Within ML-r²SCAN, amorphous S66Ta20Al14 oxide (remark: a learned potential made the glass) is found to have an estimated gap with tail states of 3.57 eV.

Within ML-r²SCAN, amorphous Si₀.₈₁Sc₀.₁₁Al₀.₀₈Ox (remark: a learned potential made the glass) is found to have an estimated gap with tail states of 4.61 eV.

Within ML-HSE06, amorphous yttrium silicon aluminum titanium oxynitride (Y₀.₄₈Si₀.₃₈Al₀.₁Ti₀.₀₄O₁.₃₃N₀.₂₅₃) (remark: a learned potential made the glass) is found to have an estimated gap with tail states of 4.20 eV.

amorphous germanium-tellurium-selenium (20 at.% Ge, 20 at.% Te and 60 at.% Se) was studied in ML-r2SCAN+D3 (remark: a learned potential made the glass), where its estimated band gap excluding tail states equals 1.47 eV.

Within ML-r2SCAN+D3, amorphous S₀.₅₆Se₀.₃₃Si₀.₁₁ (remark: a learned potential made the glass) is found to have an estimated band gap excluding tail states of 2.14 eV.

amorphous germanium-silicon (40 at.% Ge and 60 at.% Si) was studied in ML-r2SCAN+D3 (remark: a learned potential made the glass), where its estimated band gap excluding tail states equals 1.64 eV.

amorphous As₀.₃₃Se₀.₂₄Si₀.₂₃Ga₀.₁₄Ge₀.₀₆ was studied in ML-r2SCAN+D3 (remark: a learned potential made the glass), where its estimated band gap excluding tail states equals 1.61 eV.

Within ML-HSE06, amorphous Se₀.₆₈Sb₀.₁₆S₀.₁₆ (remark: a learned potential made the glass) is found to have an estimated band gap excluding tail states of 1.75 eV.

amorphous Si₀.₉₁La₀.₀₉Ox was studied in ML-HSE06 (remark: a learned potential made the glass), where its estimated gap with tail states equals 6.06 eV.

Within ML-HSE06, amorphous Te₀.₇₈Ga₀.₁₂Si₀.₁ (remark: a learned potential made the glass) is found to have an estimated band gap excluding tail states of 1.36 eV.

Within ML-r²SCAN, amorphous Si₀.₉Sc₀.₁Ox (remark: a learned potential made the glass) is found to have an estimated gap with tail states of 4.82 eV.

Within ML-HSE06, amorphous silicon scandium oxynitride (Si₀.₉₂Sc₀.₀₈O₁.₁₉₃N₀.₅₁₁) (remark: a learned potential made the glass) is found to have an estimated gap with tail states of 4.39 eV.

Within ML-r2SCAN+D3, amorphous Se₀.₈₇Al₀.₁₃ (remark: a learned potential made the glass) is found to have an estimated band gap excluding tail states of 1.48 eV.

amorphous Ag21Si16Se27S36 was studied in ML-r2SCAN+D3 (remark: a learned potential made the glass), where its estimated band gap excluding tail states equals 1.83 eV.

amorphous germanium aluminum scandium oxynitride (Ge₀.₄Al₀.₃₆Sc₀.₂₄O₁.₁₃₃N₀.₃₇₈) was studied in ML-r²SCAN (remark: a learned potential made the glass), where its estimated gap with tail states equals 3.06 eV.

Within ML-r²SCAN, amorphous Sr₀.₃₃Al₀.₃₃Ta₀.₂₂Si₀.₁₂O₁.₆₂ (remark: a learned potential made the glass) is found to have an estimated gap with tail states of 4.17 eV.

amorphous Si75Al25 oxynitride with 37% N was studied in ML-HSE06 (remark: a learned potential made the glass), where its estimated gap with tail states equals 4.66 eV.

Within ML-HSE06, amorphous Ge18Si9Te36As37 (remark: a learned potential made the glass) is found to have an estimated band gap excluding tail states of 1.48 eV.

Within ML-HSE06, amorphous aluminum silicon yttrium oxynitride (Al₀.₄₆Si₀.₃₈Y₀.₁₆O₁.₀₁N₀.₄₅₄) (remark: a learned potential made the glass) is found to have an estimated gap with tail states of 4.37 eV.

amorphous Al₀.₅₈Si₀.₂₆Mg₀.₁₆O₁.₅₅ was studied in ML-HSE06 (remark: a learned potential made the glass), where its estimated gap with tail states equals 5.30 eV.

amorphous S₀.₄₂Se₀.₃Sb₀.₂₈ was studied in ML-r2SCAN+D3 (remark: a learned potential made the glass), where its estimated band gap excluding tail states equals 1.17 eV.

amorphous Ge20Sb16Te64 was studied in ML-r2SCAN+D3 (remark: a learned potential made the glass), where its estimated band gap excluding tail states equals 0.92 eV.

Within ML-HSE06, amorphous Si46La43Ti11 oxide (remark: a learned potential made the glass) is found to have an estimated gap with tail states of 4.98 eV.

amorphous Ge₀.₄₂Si₀.₃₂Se₀.₂₆ was studied in ML-HSE06 (remark: a learned potential made the glass), where its estimated band gap excluding tail states equals 1.75 eV.

Within ML-HSE06, amorphous Se₀.₄₉As₀.₁₉Si₀.₁₇S₀.₁₅ (remark: a learned potential made the glass) is found to have an estimated band gap excluding tail states of 2.67 eV.

Within ML-r²SCAN, amorphous Si₀.₇₄Sc₀.₁₄Ti₀.₁₂O₁.₉₃ (remark: a learned potential made the glass) is found to have an estimated gap with tail states of 3.49 eV.

Within ML-HSE06, amorphous Se₀.₇₂Ga₀.₂Si₀.₀₈ (remark: a learned potential made the glass) is found to have an estimated band gap excluding tail states of 1.99 eV.

Within ML-r2SCAN+D3, amorphous As₀.₂₉Te₀.₂₇Se₀.₂₃Sb₀.₂₁ (remark: a learned potential made the glass) is found to have an estimated band gap excluding tail states of 1.20 eV.

amorphous Si₀.₅₈Ta₀.₄₂O₂.₂₁ was studied in ML-HSE06 (remark: a learned potential made the glass), where its estimated gap with tail states equals 5.17 eV.

amorphous S₀.₇₈Sb₀.₁₄Ge₀.₀₈ was studied in ML-HSE06 (remark: a learned potential made the glass), where its estimated band gap excluding tail states equals 2.46 eV.

Within ML-HSE06, amorphous Si68La21Sc11 oxide (remark: a learned potential made the glass) is found to have an estimated gap with tail states of 5.80 eV.

Within ML-r2SCAN+D3, amorphous S₀.₅₅Te₀.₄₅ (remark: a learned potential made the glass) is found to have an estimated band gap excluding tail states of 1.17 eV.